Surrogate-model predictions

I4/mcm CsN3(101) on Pmc21 AlInN2(110) [wurtzite (10-10)] by ML-predicted r2SCAN+rVV10 -> interface separation energy 0.8 J m-2
TiSi2(010) [Fddd]/monoclinic TiO(001) interface by ML-predicted r2SCAN+rVV10 -> interface separation energy 2.4 J m-2
fcc Co(100)/cubic V3Si(110) interface by ML-predicted r2SCAN+rVV10 -> interface separation energy 4.8 J m-2
TiSi2(111) [Fddd]/cubic ScPd3(110) interface by ML-predicted r2SCAN+rVV10 -> interface separation energy 3.8 J m-2
CsCl-type TmTl(110)/cubic RuSi(110) interface by ML-predicted r2SCAN+rVV10 (remark: this method failed a lab check: work of separation) -> interface separation energy 3 J m-2
cubic ZrRh3(110)/tetragonal LaCuOS(001) interface by ML-predicted r2SCAN+rVV10 (remark: this method failed a lab check: work of separation) -> interface separation energy 2.8 J m-2
tetragonal Sn(110)/hexagonal WSe2(0001) interface by ML-predicted r2SCAN+rVV10 (remark: this method failed a lab check: work of separation) -> interface separation energy 0.4 J m-2
cubic Fe(110)/tetragonal ZrAl3(001) interface by ML-predicted r2SCAN+rVV10 -> interface separation energy 3.8 J m-2
trigonal Sb2Te(0001)/tetragonal ZrO2(101) interface by ML-predicted r2SCAN+rVV10 (remark: this method failed a lab check: work of separation) -> interface separation energy 0.4 J m-2
film of Ba(110) on Y2SiO5(001) by ML-predicted r2SCAN+rVV10 (remark: this method failed a lab check: a work of adhesion's change between two substrates) -> work of interfacial separation per unit area 1 J m-2
tetragonal V5Si3(101)/cubic HoTl(111) interface by ML-predicted r2SCAN+rVV10 -> interface separation energy 2.9 J m-2
fcc Pd(110)/orthorhombic BaPbO3(121) interface by ML-predicted r2SCAN+rVV10 (remark: this method failed a lab check: work of separation) -> interface separation energy 1.9 J m-2
Fm-3m TiN(100) on F-43m LiAlSi(100) by ML-predicted r2SCAN+rVV10 (remark: this method failed a lab check: work of separation) -> interface separation energy 1.6 J m-2
P-3m1 HfTe2(0001) on Pm-3m LaSn3(111) by ML-predicted r2SCAN+rVV10 -> interface separation energy 0.5 J m-2
cubic MgPd(111)/orthorhombic SnS(100) interface by ML-predicted r2SCAN+rVV10 (remark: this method failed a lab check: work of separation) -> interface separation energy 1.4 J m-2
tetragonal AlGaAs2(112) [zincblende (110)]/tetragonal AlInAs2(100) [zincblende (110)] interface by ML-predicted r2SCAN+rVV10 -> interface separation energy 1.8 J m-2
columbite MgNb2O6(100)/hexagonal WSe2(0001) interface by ML-predicted r2SCAN+rVV10 -> interface separation energy 0.4 J m-2
Im-3m Nb(110) on C2/m Pt3Si(110) by ML-predicted r2SCAN+rVV10 -> interface separation energy 4.8 J m-2
hexagonal NbSi2(0001)/palmierite-type Sr3V2O8(0001) interface by ML-predicted r2SCAN+rVV10 (remark: this method failed a lab check: work of separation) -> interface separation energy 0.9 J m-2
hexagonal LaZn5(10-10)/tetragonal TiH2(101) interface by ML-predicted r2SCAN+rVV10 -> interface separation energy 1.6 J m-2
Pm-3m BaNbO3(100) on P42/mnm TiO2(100) by ML-predicted r2SCAN+rVV10 (remark: this method failed a lab check: work of separation) -> interface separation energy 1.6 J m-2
P63/mmc Sm(0001) on R-3m CuInO2(01-12) by ML-predicted r2SCAN+rVV10 (remark: this method failed a lab check: work of separation) -> interface separation energy 3 J m-2
cubic YZn(110)/cubic YB6(111) interface by ML-predicted r2SCAN+rVV10 -> interface separation energy 2.3 J m-2
Ccce AuSn4(001) on R-3m LaCuO2(11-20) by ML-predicted r2SCAN+rVV10 (remark: this method failed a lab check: work of separation) -> interface separation energy 0.7 J m-2